{"formula": "TiAl3(112) with a BaMoO3(100) overlayer, fit 2", "xc": "ML-r2SCAN+rVV10", "contact potential difference [eV]": -1.02}
{"formula": "LaS(100) with an Ag2F(01-11) overlayer", "xc": "ML-r2SCAN+rVV10", "contact potential difference [eV]": 2.66}
{"formula": "CrB(111) with a Ti2AlC(0001) overlayer, fit 3", "xc": "ML-r2SCAN+rVV10", "contact potential difference [eV]": -0.33}
{"formula": "ZrSiSe(001) with an Ir(110) overlayer", "xc": "ML-r2SCAN+rVV10", "contact potential difference [eV]": 0.18}
{"formula": "Cmc21 WP2(010) on Pm-3n Mo3Si(110)", "xc": "ML-r2SCAN+rVV10", "contact potential difference [eV]": 1.08}
{"formula": "PtIn2(111) with an Y2BiO2(103) overlayer", "xc": "ML-r2SCAN+rVV10", "contact potential difference [eV]": -0.44}
{"formula": "ZrSiS(001) with a tetragonal MoO2(101) overlayer, fit 2", "xc": "ML-r2SCAN+rVV10", "contact potential difference [eV]": -1.16}
{"formula": "Fm-3m Co2FeAl(111) on Fm-3m TiN(100)", "xc": "ML-r2SCAN+rVV10", "contact potential difference [eV]": 1.27}
{"formula": "Co2Si(001) with a PdGe(111) overlayer", "xc": "ML-r2SCAN+rVV10", "contact potential difference [eV]": -0.11}
{"formula": "Ti(10-11) with a Fe(100) overlayer, fit 4", "xc": "ML-r2SCAN+rVV10", "contact potential difference [eV]": -0.13}
{"formula": "I4/mmm TiH2(112) on Pnma PdSi(011)", "xc": "ML-r2SCAN+rVV10", "contact potential difference [eV]": -1.51}
{"formula": "TaB2(0001) with a hexagonal La(0001) overlayer, fit 3", "xc": "ML-r2SCAN+rVV10", "contact potential difference [eV]": -2.63}